# Learned estimates of DFT results for known or invented materials

Compound  Symmetry  Method  Static k value
NdBi3O6  R3  ML-r2SCANh  35
Sr₃RaRhO₆  #167  ML-PBEsol+U  18
Ra₂GdTaO₆  #166  ML-PBE0  45
FeGa₂(AsO₄)₃  #5  ML-r2SCAN+U and HSE06  5.9
C₁₅H₂₁NO₃  #4  ML-r2SCAN  3.7
SrMgPdO₃  #12  ML-r2SCAN  13
Hf₃Ti₆Cr₂O₂₁  #147  ML-r2SCAN and r2SCAN+rVV10  31
SrCeO2Br  Cmc21  ML-r2SCAN+U and HSE06  12